Crystal, Symmetry, Method, Unscreened plasma frequency [eV]
Mg2ZnNi3Pb16, P-3m1, ML-DFT (r2SCAN), 4.12